Machine-learning estimates, not calculations

surrogate HSE06 gives the Hf_B-V_B complex in h-BN a fixed-charge binding energy (q = +1) of 3.23 eV.
ML-estimated HSE06 gives B at a Si site paired with Mg at a C site in 3C-SiC a binding energy for E_F pinned at mid-gap of 2.4 eV.